# Predictions of a model fitted to DFT (not simulated directly)

## Y6AsP2Se3 (space group C2)
ML-r2SCAN+rVV10 results
ΔEf: -2.04 eV/atom

## RuNb2MgRa2O9 (space group P-31m, No. 162)
ML-r²SCAN results
ΔEf: -2.73 eV/atom

## Cr2BeCa2Sr2Se8 (space group I-42d, No. 122)
ML-r2SCANh results
ΔEf: -1.57 eV/atom

## WNaCsOF6 (space group Cmc21, No. 36)
ML-r2SCAN+U results
ΔEf: -2.94 eV/atom